Machine-learning estimates, not calculations

4H-SiC (space group P63mc), Ni_i defect directly beside a single W atom replacing C | ML-predicted HSE06 | binding energy of the pair in charge state 0 0.89 eV
diamond cubic Si (space group Fd-3m), Au-on-Si substitution in the first coordination shell of an extra Be atom between lattice sites | ML-estimated HSE06 | neutral binding energy 1.34 eV
wurtzite GaN (space group P63mc), one Hf atom in place of a host Ga atom adjacent to Hf substituting for Ga | surrogate HSE06 | binding energy when E_F lies at the valence band's top -0.37 eV
corundum (Al2O3), iron on the aluminum site paired with an extra, interstitial oxygen atom | ML-estimated HSE06 | fixed-charge binding energy for Fe_Al(-1) + O_i(0) → Fe_Al–O_i(-1) 0.83 eV
m-HfO2, Re_Hf-Te_O complex | ML-predicted HSE06 | binding energy (attraction positive) for Re_Hf(+3) + Te_O(0) → Re_Hf–Te_O(+3) 1.01 eV
m-ZrO2, Ba on Zr's site next to Be on Zr's site | estimated HSE06 | complex binding energy for total charge -2 2.25 eV